Estimated by a model fitted to DFT

Formula	Method	Work of separation [J/m²]
cuprite Cu2O(110) on monoclinic Cu2SiS3(010)	surrogate r2SCAN+rVV10	1.13
hexagonal TaB2(0001) on fcc Pd(110)	surrogate r2SCAN+rVV10	5.35